Machine-learning estimates, not calculations

ML-estimated r2SCAN+rVV10 run on orthorhombic Mo2C(101)/hexagonal CaIn2P2(0001) (remark: this method failed a lab check: work of separation) finished: work of separation = 2.69 J/m²
ML-estimated r2SCAN+rVV10 run on monoclinic ZrTe3(001)/tetragonal Zr3Te(110) finished: work of separation = 2.51 J/m²
ML-estimated r2SCAN+rVV10 run on hexagonal WC(10-11)/orthorhombic NiB(010) finished: work of separation = 3.73 J/m²
ML-estimated r2SCAN+rVV10 run on cubic Ti3AlC(110)/orthorhombic BaZnF4(010) (remark: this method failed a lab check: work of separation) finished: work of separation = 1.66 J/m²
ML-estimated r2SCAN+rVV10 run on tetragonal Y2BiO2(001)/hexagonal ThIr5(0001) finished: work of separation = 3.69 J/m²
ML-estimated r2SCAN+rVV10 run on hexagonal Os(0001)/hexagonal Ta2GaC(0001) finished: work of separation = 6.14 J/m²
ML-estimated r2SCAN+rVV10 run on hexagonal Ti2AlN(0001)/cubic LaBi(100) finished: work of separation = 2.29 J/m²
ML-estimated r2SCAN+rVV10 run on orthorhombic Ru5Si3(110)/rhombohedral CaSnO3(10-14) (remark: this method failed a lab check: work of separation) finished: work of separation = 1.87 J/m²
ML-estimated r2SCAN+rVV10 run on Immm V3B4(001) on Pm-3m LaSn3(100) finished: work of separation = 3.26 J/m²
ML-estimated r2SCAN+rVV10 run on cubic Co2FeSi(110)/cubic V3Sb(110) finished: work of separation = 5.47 J/m²
ML-estimated r2SCAN+rVV10 run on orthorhombic Pd2B(010)/cubic ThSe(100) finished: work of separation = 2.02 J/m²
ML-estimated r2SCAN+rVV10 run on Pm-3m HoRh(110) on F-43m CuCl(110) (remark: this method failed a lab check: work of separation) finished: work of separation = 1.97 J/m²